Rough figures, taken from calculations and perturbed at random.

Approximate r²SCAN puts the max. E$_{TS}$ over solute jumps for titanium-vacancy-assisted migration of titanium-site tantalum in C54 titanium disilicide (No. 70) at about 4.92 eV.
Approximate HSE06+SOC band offset CBM(second layer) − CBM(first layer) for the GaSb$_{0.5}$As$_{0.5}$/Ga$_{0.75}$Al$_{0.25}$Sb heterojunction (substrate: InAs(001)): about 0.9 eV.
Checked the approximate r²SCAN ΔE$_{m}$ ([0 0 1] direction) for C migration by the interstitial mechanism in YF3 (Pnma, orthorhombic, charge -2, unpaired electrons: 2) and got 0.74 eV.
System: P$\bar{3}$m1 Ge$_{2}$Sb$_{2}$Te$_{5}$(0001) on a R$\bar{3}$c TeO$_{3}$(01$\bar{1}$2) substrate; functional: approximate r2SCAN+rVV10 with HSE06 band edges; band offset VBM(film) − VBM(substrate): 2.14 eV.
Density functional theory with approximate HSE puts the (4-/2-) defect level above the top of the valence band for an aluminum atom occupying a hafnium lattice site adjacent to a tungsten atom occupying a hafnium lattice site in monoclinic ordered Hf$_{0.5}$Zr$_{0.5}$O$_{2}$ (No. 7, an ordered alloy) (remark: some electrons of Al_Hf–W_Hf(-4) may be the host's own; Al_Hf–W_Hf(-4) may not be converged) at 5.2 eV.
For a system consisting of the SrTi$_{0.5}$Zr$_{0.5}$O$_{3}$/SrHfO$_{3}$ heterojunction (substrate: SrZr$_{0.5}$Ti$_{0.5}$O$_{3}$(001)), the approximate dielectric-dependent hybrid+SOC band offset VBM(first layer) − VBM(second layer) is about 0.1 eV.
Method: approximate r²SCAN; property: binding energy between a solute atom and a vacancy (positive if favourable); structure: titanium-vacancy-assisted migration of titanium-site copper in hcp titanium (No. 194); value: about 0.01 eV.
Here the E$_{seg}$ per defect for a (31$\bar{4}$0) grain boundary in ruthenium doped interstitially with sulfur at position 1 is given by approximate r²SCAN as -3.09 eV.
The approximate HSE functional places the association energy for neutral pair from neutral constituents (positive means attraction) for an oxygen atom occupying a fluorine lattice site adjacent to an yttrium atom occupying a calcium lattice site in α-calcium difluoride at about 5.89 eV.
Result for a nitrogen atom occupying an oxygen lattice site adjacent to a lanthanum-site vacancy in hexagonal lanthanum sesquioxide (No. 164) (remark: N_O–v_La(+4) may not be converged), approximate HSE level, (2+/4+) defect level below the bottom of the conduction band: 3.73 eV.
If approximate r²SCAN is used for As$_{i}$ diffusion in ordered crystalline indium gallium zinc oxide (No. 10, 3+ charge state), the resulting ΔE$_{m}$ ([0 1 0] direction) is about 1.85 eV.
The value we adopt for the approximate PBE0 (2-/-) defect level above the top of the valence band of a niobium atom occupying a hafnium lattice site adjacent to interstitial fluorine in monoclinic hafnium(IV) oxide (No. 14) (remark: Nb_Hf–F_i can rearrange into a lower defect) is 5.1 eV.
When crystalline Hf on top of a-HfO$_{2}$, interfacial oxygen 4.5 nm⁻² (remark: a learned potential made the glass) is treated with approximate r²SCAN, the unrelaxed interfacial separation energy per unit area is 3.90 J/m^2.
The approximate LDA (VASP, on a learned potential's structure, mesh ang: 32) E$_{seg}$ per defect for the Σ19(116) Mo GB (variant 2) with V_Mo (loose site) + V_Mo (tight site) is -3.26 eV.
Approximate HSE puts the (3+/4+) defect level above the top of the valence band for a carbon atom occupying an oxygen lattice site adjacent to a germanium atom occupying an aluminum lattice site in alpha-aluminum(III) oxide (remark: C_O–Ge_Al(+4) may not be converged; C_O–Ge_Al(+3) has rearranged away from the named sites; the host may rearrange around C_O–Ge_Al(+4)) at about 0.95 eV.
In the case of Mg in place of Ge or Si at the interface of Si0.75Ge0.25 on Si(001) (1.69×10¹⁴ per cm²) (remark: the alloy is an ordered stand-in), the solute segregation energy ΔE$_{seg}$ referenced to a bulk-like site in Si from approximate HSE is -0.29 eV.
